Values estimated by a neural network (not first-principles results)

amorphous (HfO<sub>2</sub>)<sub>0.89</sub>(PbO)<sub>0.11</sub> was studied in ML-r2SCAN with HSE06's shift (remark: a learned potential made the glass; this method failed a lab check), where its estimated Tauc bandgap E<sub>g</sub> equals 4.52 eV. amorphous (Al<sub>2</sub>O<sub>3</sub>)<sub>0.325</sub>(HfO<sub>2</sub>)<sub>0.45</sub>(ZrO<sub>2</sub>)<sub>0.225</sub> was studied in ML-r2SCAN with HSE06's shift (remark: a learned potential made the glass; this method failed a lab check), where its estimated Tauc bandgap E<sub>g</sub> equals 5.53 eV. Within ML-r2SCAN with HSE06's shift, amorphous Hf<sub>0.75</sub>Ge<sub>0.25</sub>O<sub>0.918</sub>N<sub>0.721</sub> (remark: a learned potential made the glass; this method failed a lab check) is found to have an estimated Tauc bandgap E<sub>g</sub> of 3.42 eV. amorphous (TiO<sub>2</sub>)<sub>0.54</sub>(SiO<sub>2</sub>)<sub>0.28</sub>(TeO<sub>2</sub>)<sub>0.18</sub> was studied in ML-r2SCAN with HSE06's shift (remark: a learned potential made the glass; this method failed a lab check), where its estimated Tauc bandgap E<sub>g</sub> equals 3.99 eV. amorphous In<sub>8</sub>Ge<sub>13</sub>Sb<sub>12</sub>Se<sub>67</sub> was studied in ML-r2SCAN with HSE06's shift (remark: a learned potential made the glass; this method failed a lab check), where its estimated Tauc bandgap E<sub>g</sub> equals 1.60 eV. amorphous B<sub>5</sub>S<sub>95</sub> was studied in ML-r2SCAN with HSE06's shift (remark: a learned potential made the glass; this method failed a lab check), where its estimated Tauc bandgap E<sub>g</sub> equals 2.55 eV. amorphous Sb36Bi14Te34Se16 was studied in ML-r2SCAN with HSE06's shift (remark: a learned potential made the glass; this method failed a lab check), where its estimated Tauc bandgap E<sub>g</sub> equals 0.73 eV. amorphous Y<sub>0.48</sub>Si<sub>0.33</sub>La<sub>0.19</sub>O<sub>0.748</sub>N<sub>0.612</sub> was studied in ML-r2SCAN with HSE06's shift (remark: a learned potential made the glass; this method failed a lab check), where its estimated Tauc bandgap E<sub>g</sub> equals 3.70 eV. Within ML-r2SCAN with HSE06's shift, amorphous (Nb<sub>2</sub>O<sub>5</sub>)<sub>0.41</sub>(TiO<sub>2</sub>)<sub>0.507</sub>(La<sub>2</sub>O<sub>3</sub>)<sub>0.082</sub> (remark: a learned potential made the glass; this method failed a lab check) is found to have an estimated Tauc bandgap E<sub>g</sub> of 4.16 eV. Within ML-r2SCAN with HSE06's shift, amorphous Si<sub>31</sub>Sb<sub>3</sub>Te<sub>66</sub> (remark: a learned potential made the glass; this method failed a lab check) is found to have an estimated Tauc bandgap E<sub>g</sub> of 1.10 eV. amorphous Zr44Nb38Hf11Si7 oxide was studied in ML-r2SCAN with HSE06's shift (remark: a learned potential made the glass; this method failed a lab check), where its estimated Tauc bandgap E<sub>g</sub> equals 4.40 eV. amorphous (HfO<sub>2</sub>)<sub>0.54</sub>(Sc<sub>2</sub>O<sub>3</sub>)<sub>0.234</sub>(Al<sub>2</sub>O<sub>3</sub>)<sub>0.226</sub> was studied in ML-r2SCAN with HSE06's shift (remark: a learned potential made the glass; this method failed a lab check), where its estimated Tauc bandgap E<sub>g</sub> equals 5.62 eV.